# Surrogate-model predictions

[ML-r²SCAN+rVV10] B–Si–P–O glass (17.4 at.% B, 9.1 at.% Si, 8.4 at.% P and 65.2 at.% O) (remark: a learned potential made the glass): Young's modulus of elasticity = 43.5 GPa